Estimated by a model fitted to DFT

* ferroelectric orthorhombic hafnium oxide, hafnium-site lithium adjacent to an oxygen self-interstitial: estimated hybrid DFT (HSE06) (remark: shallow levels aren't counted) transition level above valence band (-1/-3) 2.03 eV